Crystal, Space group, Theory, Result
Ca3Sc4Ti4Si2N3, P-3m1, ML-r2SCAN, lowest plasma frequency 0.79 eV
Tl2PbSe2, R-3m, ML-r2SCAN + SOC, valence spin splitting 0.00 meV
ZrB2, Fd-3m, ML-r2SCAN, mean sound speed 6.61 km/s
Hf3RhAl3Si2, P-62m, ML-r2SCAN, Poisson ratio 0.301